Estimated by a model fitted to DFT

compound & method & remark & interfacial work of separation [J m-2] \\
\hline
diniobium carbide (201) on top of LaRh (001) & surrogate r²SCAN+rVV10 & - & 3.23 \\
Ba₂HfS₄ (110) on top of strontium hydride (011) & surrogate r²SCAN+rVV10 & - & 0.97 \\
cubic lanthanum (100) on top of ruthenium (101̄0) & surrogate r²SCAN+rVV10 & - & 3.98 \\
P6/mmm NbB2(10-11) on P63/mmc WB2(0001) & surrogate r²SCAN+rVV10 & - & 4.71 \\
P63/mmc Mg(10-10) on Pm-3m ThTe(110) & surrogate r²SCAN+rVV10 & - & 1.32 \\
ErMg (110) on top of copper vanadium selenide (110) & surrogate r²SCAN+rVV10 & this method failed a lab check: work of separation & 2.15 \\
AuSn₄ (010) on top of Mo₂GaC (0001) & surrogate r²SCAN+rVV10 & - & 3.22 \\
Pm-3m TiTc(110) on Fm-3m HfO2(110) & surrogate r²SCAN+rVV10 & this method failed a lab check: work of separation & 2.15 \\
beryllium (0001) coating on titanium dioxide (110) (rutile structure) & surrogate r²SCAN+rVV10 & this method failed a lab check: a work of adhesion's change between two substrates & 1.71 \\
P63/mcm Zr5Al3C(10-10) on P63/mmc Os(10-10) & surrogate r²SCAN+rVV10 & - & 4.84 \\
nickel monoaluminide (110) on top of thorium silicate (100) & surrogate r²SCAN+rVV10 & this method failed a lab check: work of separation & 1.02 \\
LaGa₂ (0001) on top of NbIr₃ (111) & surrogate r²SCAN+rVV10 & - & 3.8 \\